Formula; Symmetry; Case; Functional; Remark; Result
Ba2Si5N8; Pmn21, #31; K at the Ba position (K_Ba); ML-hybrid DFT (HSE06); further charges may be stable; transition level above valence band (0/-1) 0.56 eV
CAs2; Pnma, #62; As–C antisite pair, charge: 0; ML-DFT (r2SCAN); -; energy to exchange two nearby atoms 2.94 eV
YGeB4; Cmmm, #65; (001) surface; ML-DFT (r2SCAN); -; work function 4.21 eV
Ni2Ga5; P63/mmc, #194; Ga–Ni antisite pair, charge: 0; ML-DFT (r2SCAN); -; energy to exchange two nearby atoms 1.54 eV
InSb/In0.875Ga0.125Sb heterojunction grown on In0.875Ga0.125Sb(001); -; -; ML-HSE06 with spin–orbit coupling; this method failed a lab check; hole barrier from the first layer into the second 0.01 eV
NiGa2O4; Imma; -; ML-hybrid DFT (HSE06); -; estimated band gap 3.09 eV
CsInTe2; I-42d, #122; -; ML-DFT (r2SCAN); -; shear modulus 7.0 GPa
SrNi; R-3m, #166; -; ML-r2SCAN+rVV10; -; formation energy -0.03 eV/atom